Surrogate-model predictions

Compound  Functional  Remark  Ideal work of separation [J/m²]
Be(0001)/anti-CdI2-structured Ta2C(01−11) interface  ML-predicted r²SCAN+rVV10  this method has passed no lab check, and failed one on pairs that react  3.69
LaZn5(11-21) [P6/mmm]/NdZn(110) [Pm-3m] interface  ML-predicted r²SCAN+rVV10  -  2.17
ZnCr2O4(100) [Fd-3m]/CsBr(100) [Pm-3m] interface  ML-predicted r²SCAN+rVV10  -  0.95
Tc(10-11) [P63/mmc]/HfSe3(001) [P21/m] interface  ML-predicted r²SCAN+rVV10  this method failed a lab check: work of separation  2.08
I4/mcm Zr2Ni(101) on P63/mmc MoSe2(0001)  ML-predicted r²SCAN+rVV10  this method failed a lab check: work of separation  1.35
C2/c CaAl4O7(100) on C2/c SrAl4O7(100)  ML-predicted r²SCAN+rVV10  -  2.43
CsAuCl3(112) [I4/mmm]/GaP(110) [F-43m] interface  ML-predicted r²SCAN+rVV10  -  0.41
Cd(0001) on GeO2(0001) (quartz structure)  ML-predicted r²SCAN+rVV10  this method failed a lab check: a work of adhesion's change between two substrates  0.42
MoSi2(001) [I4/mmm]/Fe3Al2Si4(021) [Cmcm] interface  ML-predicted r²SCAN+rVV10  -  3.12
MoC(10-10) [P-6m2]/FeP2(101) [Pnnm] interface  ML-predicted r²SCAN+rVV10  this method failed a lab check: work of separation  3.84
WSi2(101) [I4/mmm]/BaAl2Te4(100) [P4/nbm] interface  ML-predicted r²SCAN+rVV10  this method failed a lab check: work of separation  0.72
TaB2(10-12) [P6/mmm]/Na3Sb(0001) [P63/mmc] interface  ML-predicted r²SCAN+rVV10  this method failed a lab check: work of separation  1.34